Approximate values from a learned model for materials that may not exist (not simulated directly):

With ML-HSE06, we obtain for AuCClO [Cmcm] a predicted band gap of 3.05 eV.